Surrogate-model predictions

crystal; theory; work of separation [J/m2]
tetragonal Ta5Si3(211) on top of hexagonal Zr(10-11); ML-estimated r2SCAN+rVV10; 4